Surrogate-model predictions

crystal	functional	remark	interfacial work of separation [J/m^2]
film of Rh(111) (Fm-3m) on KLaS$_{2}$(10-14) (R-3m)	estimated r2SCAN+rVV10	this method failed a lab check: work of separation	1.51
P63/mmc Mg(0001) on I4/mcm Co2B(211)	estimated r2SCAN+rVV10	-	2.81
C2/c Cu6Sn5(001) on P42/n Zr3Si(100)	estimated r2SCAN+rVV10	-	3
film of CuMnAs(001) (P4/nmm) on FeS$_{2}$(100) (Pa-3)	estimated r2SCAN+rVV10	this method failed a lab check: work of separation	1.9
film of TeO$_{2}$(110) (P4$_{1}$2$_{1}$2) on CuAlS$_{2}$(110) (I-42d)	estimated r2SCAN+rVV10	-	0.72
film of Ni$_{2}$In$_{3}$(10-10) (P-3m1) on Ni$_{3}$Se$_{2}$(10-11) (R32)	estimated r2SCAN+rVV10	-	1.44
film of Nb$_{3}$Ge(100) (Pm-3n) on Y$_{2}$Si$_{2}$O$_{7}$(110) (C2/m)	estimated r2SCAN+rVV10	this method failed a lab check: work of separation	1.31
film of Ti$_{3}$AlC$_{2}$(0001) (P6$_{3}$/mmc) on Ti$_{2}$GaN(0001) (P6$_{3}$/mmc)	estimated r2SCAN+rVV10	-	4.93